Calculated results with some random noise added

zinc-blende ZnSe, Al_Zn substitutional defect as a nearest neighbour of the V_Se defect by approximate HSE06 => location of ε(+3/+1) above the valence band edge 0.73 eV